Estimates, from a fitted model

For each compound: ML-estimated enthalpy of formation [eV/at.]; ML-estimated maximum zone-centre phonon frequency [meV]; ML-estimated Debye temperature θ_D [K]; ML-estimated elastic modulus E [GPa]
Yb₆W₂O₁₅: -3.3, 103, 398, 194
Ti₂CNCl₉: -1.2, 153, 170, 14.0
Ba₃Ga₂Te₃S₃: -1.6, 45.9, 187, 45.6
CsC₂N₃ (cesium dicyanamide): -0.13, 299, 171, 16.0
PdBiS (space group P2₁3, No. 198): -0.39, 34.0, 198, 82
Sr₁₁MgSi₅O₂₂: -3.4, 122, 469, 128
CoBi (space group P6₃/mmc, No. 194): 0.10, 29.0, 250, 149
Li₂SiF₆ (lithium hexafluorosilicate) (space group Fm3̄m, No. 225): -3.4, 93.4, 473, 68
PdN₄: 0.70, 244, 256, 39.7
NaNiAl₂N₃: -0.9, 104, 565, 169
Gd₄Sn₃: -0.8, 21.5, 214, 83
ZrSb: -0.9, 28.2, 300, 140
N4F5: -0.50, 197, 175, 9.9
W0.95Mo0.05S2: -0.9, 56.2, 258, 103
Mn₀.₅₆Co₀.₄₄Sb₂O₄ (space group P4₂/mbc, No. 135): -1.5, 90.0, 257, 55
K₂NdAgBr₆: -1.8, 23.6, 145, 21.9
O5Pb3: -1.0, 73.9, 248, 98
KTcS₄: -0.72, 60.9, 194, 22.0
GdGa3: -0.58, 26.9, 256, 99
BYO2: -3.0, 138, 520, 168
Te9Mo4Ir: -0.32, 35.3, 191, 71
Ba₅CrO₈: -2.8, 93.5, 275, 75
BaB₄O₆F₂ (space group P1̄, No. 2): -3.0, 200, 415, 75
La₂Ti₂OF₁₂: -3.9, 93.7, 335, 74
Pb₁.₈Ti₁.₂O₆: -1.8, 93.3, 413, 180
KScBr4: -2.0, 32.7, 149, 19.3
Hf3Si: -0.60, 42.8, 270, 192
Rb₂CdF₄: -2.8, 46.7, 254, 43.5
FeCl: -0.8, 36.5, 215, 38.4
Tl2Pt3Br8: -0.57, 27.6, 115, 21.7
LaFeN₂: -1.0, 83.8, 398, 157
Yb3NbO7: -3.5, 101, 417, 197